Machine-learning estimates, not calculations

## zinc blende GaP (F-43m, No. 216), Al_{Ga}–H_{i}
ML-estimated HSE06 hybrid DFT results
pair binding energy (neutral pair from neutral constituents, positive if bound): 0.04 eV

## InGaZnO4 (P2/m, No. 10), Ga_{Zn}–O_{In}, atomically ordered alloy
surrogate HSE06 hybrid DFT results
pair binding energy (neutral pair from neutral constituents, positive if bound): 1.32 eV

## rutile TiO2 (P42/mnm), Sr on Ti's site next to Zn on Ti's site
surrogate HSE06 hybrid DFT results
remark: shallow levels aren't counted
(−2/0) thermodynamic transition level above the valence band edge: 0.67 eV

## hexagonal La2O3, Ag_{La}–N_{O}
ML-HSE06 hybrid DFT results
pair binding energy (Ag_{La}′′ + N_{O}•••• ⇌ (Ag_{La}-N_{O})••, positive if bound): 2.46 eV

## HfZrO4 (Pc, No. 7), Al_{Hf}–Ta_{Zr}, atomically ordered alloy
estimated HSE06 hybrid DFT results
pair binding energy (Fermi level at the host's own trapped hole's level, positive if bound): 0.08 eV

## Cu2O (Pn-3m), Be on Cu's site next to Te on O's site
ML-predicted HSE06 hybrid DFT results
pair binding energy (neutral pair from neutral constituents, positive if bound): 0.71 eV

## HfSiO4 (I41/amd), Nb on Hf's site next to a vacancy of Si
ML-HSE06 hybrid DFT results
pair binding energy (Nb_{Hf}× + Vac_{Si}′′′′ ⇌ (Nb_{Hf}-Vac_{Si})′′′′, positive if bound): 0.57 eV

## CuAu-I ordered InGaAs2 (P-4m2, No. 115), Be_{Ga}–Mg_{In}, atomically ordered alloy
ML-predicted HSE06 hybrid DFT results
remark: shallow levels aren't counted
(−2/0) thermodynamic transition level above the valence band edge: 0.13 eV

## θ-Al2O3 (C2/m, No. 12), Vac_{Al}-mediated Cd_{Al} diffusion, q = -3
ML-r2SCAN meta-GGA results
migration barrier: 2.44 eV

## Sc2O3 (Ia-3), B migration by the vacancy mechanism, bixbyite, on Sc's site, paired with a vacancy of Sc, charge -3
ML-r2SCAN meta-GGA results
migration barrier: 2.11 eV

## cubic diamond (C), Pd_{C}–Sn_{C}
ML-predicted HSE06 hybrid DFT results
remark: shallow levels aren't counted
(0/+1) thermodynamic transition level above the valence band edge: 1.46 eV

## β-Si3N4, B_{Si}–Vac_{Si}
ML-estimated HSE06 hybrid DFT results
remark: shallow levels aren't counted
(0/+1) thermodynamic transition level above the valence band edge: 0.4 eV

## C-type Y2O3, Ba_{Y}–Si_{Y}
ML-estimated HSE06 hybrid DFT results
pair binding energy (neutral pair from neutral constituents, positive if bound): 4.96 eV

## beta-SiC, Te_{C}–Vac_{C}
estimated HSE06 hybrid DFT results
pair binding energy (Fermi level in the middle of the gap, positive if bound): 0.36 eV

## α-GaN, Ca_{Ga}–N_{i}
surrogate HSE06 hybrid DFT results
pair binding energy (Ca_{Ga}′ + N_{i}× ⇌ (Ca_{Ga}-N_{i})′, positive if bound): 0.42 eV

## ZB InP, Zr_{In}–Vac_{In}
ML-estimated HSE06 hybrid DFT results
pair binding energy (Zr_{In}• + Vac_{In}× ⇌ (Zr_{In}-Vac_{In})•, positive if bound): 0.15 eV

## 2H-MoS2 (P63/mmc), C on S's site next to Ga on S's site
estimated HSE06 hybrid DFT results
pair binding energy (C_{S}× + Ga_{S}• ⇌ (C_{S}-Ga_{S})•, positive if bound): 1.2 eV

## h-BN (P63/mmc, No. 194), Re_{B}–Cr_{i}
ML-estimated HSE06 hybrid DFT results
pair binding energy (Re_{B}• + Cr_{i}• ⇌ (Re_{B}-Cr_{i})••, positive if bound): 0.35 eV

## tetragonal SrTiO3 (I4/mcm, No. 140), migration of the arsenic interstitial, q = +1
estimated r2SCAN meta-GGA results
migration barrier: 1.06 eV

## β-Ga2O3, Li_{Ga}–Sc_{Ga}
ML-estimated HSE06 hybrid DFT results
remark: shallow levels aren't counted
(−1/0) thermodynamic transition level below the conduction band edge: 2.81 eV

## zinc-blende GaAs (F-43m), Si on As's site next to Zr on Ga's site
ML-estimated HSE06 hybrid DFT results
pair binding energy (Si_{As}′ + Zr_{Ga}• ⇌ (Si_{As}-Zr_{Ga})×, positive if bound): 0.4 eV

## ordered zinc blende SiGe (F-43m, No. 216), migration of the rhenium interstitial, q = -1
ML-estimated HSE06 hybrid DFT results
migration barrier: 1.47 eV

## rhombohedral LiTaO3 (R3c, No. 161), Vac_{O}-mediated I_{O} diffusion, q = +3
ML-predicted HSE06 hybrid DFT results
migration barrier: 2.6 eV

## GeO2 (P42/mnm), Co migration by the interstitial mechanism, rutile, charge +1
ML-HSE06 hybrid DFT results
migration barrier: 0.46 eV

## diamond-cubic Si (Fd-3m, No. 227), migration of the carbon interstitial, q = +2
ML-estimated r2SCAN meta-GGA results
migration barrier: 0.83 eV

## zinc blende GaSb, Ga_{Sb}–Cu_{i}
ML-estimated HSE06 hybrid DFT results
remark: shallow levels aren't counted
(−1/0) thermodynamic transition level below the conduction band edge: 0.71 eV

## wurtzite AlN (P63mc, No. 186), migration of the silicon interstitial, q = +2
ML-r2SCAN meta-GGA results
migration barrier: 1.36 eV

## ferroelectric orthorhombic HfO2, Fe_{Hf}–Sn_{Hf}
ML-estimated HSE06 hybrid DFT results
remark: shallow levels aren't counted
(+1/+2) thermodynamic transition level above the valence band edge: 0.26 eV

## cubic ZnSe, Vac_{Se}–Cr_{i}
ML-estimated HSE06 hybrid DFT results
remark: shallow levels aren't counted
(+1/+2) thermodynamic transition level above the valence band edge: 0.9 eV

## fluorite CeO2, B_{Ce}–Ca_{Ce}
ML-HSE06 hybrid DFT results
pair binding energy (Fermi level in the middle of the gap, positive if bound): 0.2 eV

## MgO (Fm-3m), Mg on O's site next to Sr on Mg's site
ML-predicted HSE06 hybrid DFT results
pair binding energy (Fermi level in the middle of the gap, positive if bound): 0.75 eV

## tetragonal rutile SnO2, Cu_{Sn}–P_{O}
ML-predicted HSE06 hybrid DFT results
remark: shallow levels aren't counted
(0/+1) thermodynamic transition level above the valence band edge: 2.2 eV